Predictions of a model fitted to DFT for possibly hypothetical materials (not calculations).

Task: estimate the ML-HSE result for Ca3MnGe3Sb9P9O47 [P1].
Answer: α$_{el}$ 54 Å³ per formula unit

Q: What does ML-r²SCAN give for a (001) slab of tetragonal SrCo$_2$Ge$_2$ [I4/mmm]?
A: The directionally averaged tensile surface stress is 0.9 N/m.